# Learned estimates of DFT results for possibly hypothetical materials (not first-principles results)

B2W6N9 (P-62m) by ML-r2SCAN => G 184 GPa
Zr<sub>7</sub>BaAsO<sub>16</sub> (#1) by ML-r2SCAN => G 58 GPa